Surrogate-model predictions

Formula & Theory & Ideal work of separation [J/m2] \\
\hline
ZrSiO$_4$(100)/ZrCl$_2$(0001) interface & ML-predicted r²SCAN+rVV10 & 0.33 \\
C2/m Hf2Te(001) on P-3m1 PtSe2(0001) & ML-predicted r²SCAN+rVV10 & 0.77 \\
Ba$_3$In$_2$O$_6$(001)/TaBO$_4$(110) interface & ML-predicted r²SCAN+rVV10 & 0.9 \\
SrTl(110)/Ca(100) interface & ML-predicted r²SCAN+rVV10 & 1.12 \\